ML estimates for materials that may not exist

* LiNiAl2 (Fm-3m, cubic), (331) facet: ML-RPBE work function Φ 3.54 eV
* La2Ni4GaGe3 (P-4m2), (111) surface: ML-DFT (r2SCAN) work function Φ 3.68 eV
* SrNi2Sb2 (P4/nmm, tetragonal), (101) facet: ML-DFT (r2SCAN) work function Φ 3.06 eV
* NbPd2Pt3 (P21/m, monoclinic), (10-1) facet: ML-DFT (r2SCAN) work function Φ 4.89 eV